* amorphous Si47Ta41Mg12 oxynitride with 40% N: ML-DFT (r2SCAN) (remark: a learned potential made the glass) estimated electronic gap counting tail states 2.48 eV
* a-La$_{0.7}$Si$_{0.3}$O$_{1.061}$N$_{0.393}$: ML-hybrid DFT (HSE06) (remark: a learned potential made the glass) estimated electronic gap counting tail states 3.83 eV